According to ML-r2SCAN, a neutral missing N atom in Ba2TaN3 (C2/c) (nitrogen-rich environment) has a formation enthalpy of 3.68 eV. At the ML-r2SCAN level, a neutral O vacancy in LiCuU2O2Se2 (P-4m2) (O-rich) shows a formation enthalpy of 6.44 eV. According to ML-r2SCAN, a neutral missing Ge atom in Cr6GeS2 (C2/m) (germanium-rich environment) has a formation enthalpy of 1.77 eV. According to ML-r2SCAN, a neutral Cu vacancy in ScZrFeCu (F-43m) (Cu-rich) has a formation enthalpy of 0.98 eV. According to ML-r2SCAN, a neutral missing Ag atom in AgRhAsO6 (P-31c) (silver-rich environment) has a formation enthalpy of 1.98 eV. According to ML-r2SCAN, a neutral missing Te atom in BeIn2Ge3Te2 (C2) (tellurium-rich environment) has a formation enthalpy of 2.66 eV. According to ML-r2SCAN, a neutral missing O atom in CuIrO2 (Pmmm) (oxygen-rich environment) has a formation enthalpy of 2.79 eV. According to ML-r2SCAN+rVV10, a neutral Te vacancy in BiAlTe (Pnma) (Te-rich) has a formation enthalpy of 2.85 eV.